A fitted model's guesses for materials that may not exist

At the ML-r2SCAN + SOC level, AuAlS2 (P63/mmc) shows a k-linear spin-splitting coefficient of the valence band of 0.0000 eV Å. At the ML-r2SCAN + SOC level, Cs₃Fr₃B₂N₄ (P4₂/mnm) shows a k-linear spin-splitting coefficient of the valence band of 0.0000 eV Å.